## Ni2B(101) (CuAl2 type)/Zn(0001) interface
ML-r2SCAN+rVV10 results
remark: this method failed a lab check
work of separation: 2.95 J/m²

## LaOBr(001) (matlockite type)/CuAu(101) interface
ML-r2SCAN+rVV10 results
remark: this method failed a lab check
work of separation: 0.38 J/m²